Estimates for ideal, clean interfaces

Crystal  Functional  Remark  W_sep [J/m2]
film of LaH2(111) on Hf2N2S(0001)  ML-r2SCAN+rVV10  this method failed a lab check: work of separation  1.46